Machine-learning estimates, not calculations

surrogate HSE06 run on Hf0.5Zr0.5O2 in hafnia's polar orthorhombic form, with Hf and Zr in alternate (001) planes, nearest-neighbor pair of a Be interstitial and a V_O vacancy finished: binding energy with pair and constituents neutral = 1.1 eV
ML-predicted HSE06 run on crystalline InGaZnO4, with Ga and Zn ordered in rows, Nb_Zn-Re_In complex finished: energy lowering upon pairing, Nb_Zn(+1) + Re_In(+1) → Nb_Zn–Re_In(+2) = 0.07 eV
ML-predicted HSE06 run on h-BN (P63/mmc), Zn substituting for B beside Si in place of one N atom finished: equilibrium binding energy at mid-gap = 1.7 eV
ML-HSE06 run on rutile SnO2, N occupying one O site directly beside Ba substituting for Sn finished: pair binding energy at total charge +3 = 4.03 eV
ML-estimated HSE06 run on bixbyite In2O3 (Ia-3), nearest-neighbor pair of Si substituting for O and Al in place of one In atom finished: binding energy, neutral complex from neutral partners = 0.64 eV
ML-predicted HSE06 run on rock-salt MgO, substitutional As on the Mg sublattice paired with a Li interstitial finished: complex binding energy, As_Mg(+3) + Li_i(+1) → As_Mg–Li_i(+4) = -0.97 eV
ML-predicted HSE06 run on α-quartz SiO2, Cu on Si's site next to Hf on Si's site finished: binding energy (positive if they attract) (Cu_Si(0) + Hf_Si(0) → Cu_Si–Hf_Si(0)) = 0.79 eV
ML-estimated HSE06 run on monoclinic HfO2 (P21/c), nearest-neighbor pair of tellurium in place of one oxygen atom and barium substituting for hafnium finished: binding energy (positive if they attract) (Ba_Hf(-2) + Te_O(0) → Ba_Hf–Te_O(-2)) = 0.93 eV
ML-predicted HSE06 run on θ-Al2O3 (C2/m), F on O's site next to Te on O's site finished: binding energy for E_F pinned at the conduction band's bottom = 1.36 eV
ML-estimated HSE06 run on 4H-SiC, As_Si substitutional defect and Bi on the Si sublattice on neighbouring sites finished: pair binding energy (As_Si(+1) + Bi_Si(-1) → As_Si–Bi_Si(0)) = 0.42 eV
estimated HSE06 run on zinc-blende ZnS, nearest-neighbor pair of interstitial nickel and a magnesium atom occupying a zinc site finished: energy released by the reaction Mg_Zn(0) + Ni_i(0) → Mg_Zn–Ni_i(0) = 0.15 eV
ML-predicted HSE06 run on wurtzite GaN, Cd in place of one Ga atom next to interstitial Ni finished: binding energy (positive if they attract) (Cd_Ga(-1) + Ni_i(0) → Cd_Ga–Ni_i(-1)) = 0.33 eV
ML-HSE06 run on diamond cubic Si (Fd-3m), interstitial Co atom paired with the Si vacancy at nearest-neighbour distance finished: pair binding energy (v_Si(-1) + Co_i(+1) → v_Si–Co_i(0)) = 1.73 eV
surrogate HSE06 run on hafnon, HfSiO4, substitutional sodium on the hafnium sublattice paired with a Sr_Hf substitution finished: fixed-charge binding energy for Na_Hf(+1) + Sr_Hf(0) → Na_Hf–Sr_Hf(+1) = 0.93 eV
ML-HSE06 run on monoclinic ZrO2 (P21/c), Ag on Zr's site next to Ge on Zr's site finished: binding energy (positive if they attract) (Ag_Zr(-3) + Ge_Zr(-2) → Ag_Zr–Ge_Zr(-5)) = -0.62 eV
ML-HSE06 run on diamond-cubic Ge (Fd-3m), Mn interstitial adjacent to an empty Ge lattice site finished: fixed-charge binding energy (q = 0) = 2.44 eV